Rough figures, taken from calculations and perturbed at random

crystal, space group, case, method, remark, result
IGZO, "P2/m, No. 10", "complex of hafnium replacing indium and lithium replacing zinc, an ordered alloy", approximate DFT-HSE06, -, "complex binding energy (Hf_In• + Li_Zn× ⇌ (Hf_In–Li_Zn)•, energy cost of separating the pair) -0.2 eV"
WC-type tantalum mononitride, -, vacancy-mediated cobalt diffusion on the tantalum sublattice, approximate DFT-r2SCAN, -, migration barrier in the (0 0 1) plane 2.66 eV
corundum (aluminum oxide), -, complex of a vacant oxygen site and a hydrogen interstitial, approximate DFT-HSE06, -, ε(3-/1-) − E_v 7.57 eV
rock-salt magnesia, -, complex of aluminum replacing magnesium and a vacant oxygen site, approximate DFT-HSE06, at or just beyond a band edge in HSE06, E_c − ε(0/1+) -0.07 eV